# Estimates from a network trained on simulations for possibly hypothetical materials (not calculations)

* ZrOSe (P213), neutral Zr vacancy, Zr-rich: ML-r2SCAN meta-GGA formation energy 10.31 eV
* YP5 (P21/m), neutral P vacancy, P-rich: ML-r2SCAN meta-GGA formation energy 1.63 eV